Estimates, from a fitted model

Table. ML-estimated fundamental band gap [eV].
Cu₁₁As₆O₂₆ (P1̄, No. 2): 2.62
Rb₂B₂MnSe₆: 2.11
Ge0.8Sn0.2O2: 4.28
PdAuI₈: 0.70
GdV3O9: 2.70
KNbS₂O₇: 3.73
MgAlGaSe₄: 3.28
Os0.95Ru0.05P4: 0.44
Li₄Ca₂Mg₂Ge₃: 0.74
Tl0.92InAg0.08Te2: 0.79
Si₀.₁₅Ge₀.₈₅: 0.86
C₄H₁₉Cs₁₉Hg₇N₄S₁₉: 2.65
Ag₆AsSe₅Cl: 1.11
WSe₁.₅₃S₀.₄₇: 1.76
BeHg₃Te₃.₉₅O₀.₀₅: 0.48
Ta₁.₈₄Nb₀.₁₆Zn₂O₇: 3.93
Bi₁.₅₃Sb₀.₄₇Te₃: 0.15
NaCd₄N₃: 0.78
Zn2SiSe4: 2.96
MgWS₄: 2.05
La₃AgSnS₃.₉₂Se₃.₀₈: 2.12
K₀.₁Ag₁.₉HgI₄: 2.46
La₂MnS₄: 2.13
Hg₃(SeF)₂: 2.37
SrCoSO: 1.38
Gd₄Mn₀.₀₁Ga₀.₉₉SbS₉: 2.28
Na2Nb2Te3Se5O22: 3.39
SrMgSO: 4.21
OsSb₀.₉₈Bi₀.₀₂S: 0.99
Mo0.86W0.14S0.28Se1.72: 1.63
Si0.1Ge0.9O: 2.92
CeInSe3: 1.09